Calculated results with some random noise added

Compound & Symmetry & Case & Method & Remark & Result \\
\hline
BAs & F-43m & -4 state of Zn_B + V_B complex, zinc-blende & approximate r2SCAN & The guest and the vacancy have formal charges of one sign, so they may repel, and be kept together only by the definition; In r2SCAN a form with the empty site further from the guest, or the host further rearranged, lies up to 0.2 eV below the lowest compact form; The r2SCAN search in 216 sites also met a path whose top is at only about 3.1 eV & rate-limiting migration barrier (in all three dimensions) 3.73 eV \\
zinc-blende SiGe & F-43m & one B atom in place of a host Si atom adjacent to a single Sb atom replacing Si, an ordered alloy & approximate HSE06 & B_Si(-1) can rearrange into a lower defect & neutral complex dissociation energy 1.67 eV \\
α-Al2O3 & - & C_O-La_Al complex & approximate HSE06 & C_O–La_Al(+4) may not be converged; the host may rearrange around C_O–La_Al(+2); the host may rearrange around C_O–La_Al(+4) & +4/+2 level relative to the VBM 1.8 eV \\
silicon & - & 1NN complex of Sn on the Si sublattice with a vacant Si site & approximate HSE06 & - & binding energy (positive if they attract) (Sn_Si(0) + v_Si(+1) → Sn_Si–v_Si(+1)) 1.41 eV \\
monoclinic ZrO2 & - & Si_Zr substitution paired with an O atom at an interstitial site & approximate HSE06 & the host may rearrange around Si_Zr–O_i(+2) & transition level for +2/+1 relative to the VBM 0.93 eV \\
HfO2 & P21/c & +4 state of interstitial Sn, monoclinic & approximate r2SCAN & - & migration barrier (within the (-1 0 2) plane) 2.83 eV \\
β-Ga2O3 & C2/m & Fe_Ga-Li_Ga pair & approximate HSE06 & - & defect-pair binding energy for Fe_Ga(0) + Li_Ga(0) → Fe_Ga–Li_Ga(0) 0.01 eV \\
rutile GeO2 & P42/mnm & substitutional As on the Ge site immediately neighbouring the As_Ge substitutional defect & approximate HSE06 & at or just beyond a band edge in HSE06 & 0/-2 thermodynamic level (from VBM) 3.91 eV \\
zinc-blende GaAs & - & substitutional Mg on the Ga sublattice next to interstitial H & approximate HSE06 & - & thermodynamic 0/-2 level above the valence band 1.1 eV \\
wurtzite GaN & - & C_Ga-V_Ga complex & approximate HSE06 & - & transition level above valence band (-1/-2) 2.15 eV \\
quartz (SiO2) & P3221 & nearest-neighbour pair of an extra Na atom between lattice sites and C on the O sublattice & approximate HSE06 & C_O–Na_i(+1) is lower with its parts further apart & +1/0 transition level relative to the CBM (downward) 4.12 eV \\
La2O3 & P-3m1 & Al interstitial, q = +3, hexagonal & approximate r2SCAN & The lowest form distorts the whole of the smaller supercell, so paths through it had only the larger one's lighter search; The lowest form's or the saddle's largest moves, in the smaller cell and then in HSE06, add up to over 0.8 Å, so HSE06's value is less sure & kinetic barrier to long-range diffusion (within the (0 0 1) plane) 1.38 eV \\
cubic Sc2O3 & - & 1NN complex of the Zr-on-Sc substitution with a vacancy left by a missing O atom & approximate HSE06 & - & +1/0 ionization level above the VBM 4.63 eV \\
zinc-blende ZnTe & - & V_Zn defect with the Te monovacancy as its nearest neighbour & approximate HSE06 & v_Te can rearrange into a lower defect & energy released by the reaction v_Te(0) + v_Zn(-2) → v_Te–v_Zn(-2) 1.13 eV \\
wurtzite AlN & - & B_Al-S_N pair & approximate HSE06 & - & binding energy associated with B_Al(0) + S_N(+1) → B_Al–S_N(+1) 0.92 eV \\
4H-SiC & P63mc & Ga_Si substitutional defect as a nearest neighbour of Be on the Si sublattice & approximate HSE06 & - & energy released by the reaction Be_Si(0) + Ga_Si(-1) → Be_Si–Ga_Si(-1) 0.52 eV \\